rock-salt KF (100) on orthorhombic V2MoO8 (010) by ML-r²SCAN+rVV10 (remark: this method failed a lab check) -> work of separation W_sep 0.48 J/m^2
amorphous B2O3-doped TiO2 (7 mol% B2O3) by ML-r²SCAN with HSE06's shift (remark: a learned potential made the glass; this method failed a lab check) -> predicted optical band gap (Tauc) 4.01 eV
Ta5B6 on ZnO(0001) by ML-r²SCAN -> areal energy density of the interface -0.48 J/m^2
LaPb3 on Ge(111) by ML-r²SCAN -> areal energy density of the interface 0.14 J/m^2
a-S74Sb18Te8 by an ML model of a learned potential -> density 3.37 g/cm^3
Ni3PtSi4 [P21/m], (010) surface by ML-RPBE -> RPBE adsorption energy of H -0.51 eV
a-S80Ge11Te9 by ML-r²SCAN+rVV10 (remark: a learned potential made the glass) -> E 11.7 GPa
a-Ga0.45In0.28Zn0.27O1.365 by ML-r²SCAN+rVV10 (remark: a learned potential made the glass) -> formation energy -1.83 eV/atom
InAlP (In fraction 0.25)/SiGe (Ge fraction 0.84375) (substrate: Si0.5Ge0.5(110)) by ML-HSE06 + SOC (remark: this method failed a lab check) -> hole barrier from In0.25Al0.75P into Si0.15625Ge0.84375 -1.42 eV
tetragonal Cu2HgGeS4 [I-42m], F dopant on a S site (F_S) by ML-DD-RSH-CAM (remark: further charges may be stable) -> charge-state transition level (0/−1) referenced to the VBM 1.53 eV
monoclinic C18H13Br2Cl [C2] by ML-HSE -> predicted electronic band gap 3.88 eV
AgNbO3/Ba0.5Pb0.5SnO3 on Ba0.5Sr0.5TiO3(001) by an ML model of a dielectric-dependent hybrid + SOC (remark: this method failed a lab check) -> hole barrier from AgNbO3 into Ba0.5Pb0.5SnO3 0.63 eV